The numbers that follow are not calculations or measurements: all are machine-learned estimates of what the specified method would give. Some random noise has been added.

For Si (Fd-3m) containing the Nb_i defect attached to a vacancy whose nearest neighbours include four As, we find the ML-HSE06 incremental binding energy (separate cluster and interstitial minus the combined complex, all neutral) to be 0.9 eV.
The predicted binding energy (neutral pair relative to its separate neutral parts, positive if bound) for a complex of an interstitial B atom and Bi on the Ge sublattice at nearest-neighbour separation in SiGe (F-43m), using ML-HSE06, is 0.6 eV.
Here the total neutral-cluster binding energy for a single SPV defect in Si (Fd-3m) is given by ML-HSE06 as about 4.82 eV.
Note on a complex of one vacancy and two C and two Ga on adjoining lattice sites in silicon: total association energy (energy released when the vacancy and all dopants come together, all species neutral) with ML-HSE06 is 3.3 eV.
At the ML-HSE06 level, the neutral complex binding energy for the nearest-neighbour configuration of Si substituting for Ge and one Zn atom in an interstitial position in germanium is -0.01 eV.
Density functional theory with ML-HSE06 puts the defect binding energy (pair and separate parts all uncharged, positive means bound) for interstitial Fe paired with Ca on a host lattice site at nearest-neighbour distance in Ge at 1.9 eV.
Q: What is the ML-HSE06 pair binding strength (energy by which the neutral pair lies below its separate neutral constituents) for SiGe containing a vacant Si site and substitutional Mg on the Ge site as nearest neighbours? A: 2.57 eV.
Evaluating the pair binding energy (neutral charge states, negative if unbound) for Zr occupying one Ge site paired with an extra Mn atom between lattice sites at nearest-neighbour distance in SiGe, ordered as zinc blende (the real alloy is random) with ML-HSE06 gives about 1.08 eV.
The table lists the ML-HSE06 defect-pair binding energy (all species neutral, positive for attraction) for one Au atom in an interstitial position and Sb at a site normally held by Si on neighbouring sites in silicon as 1.0 eV.
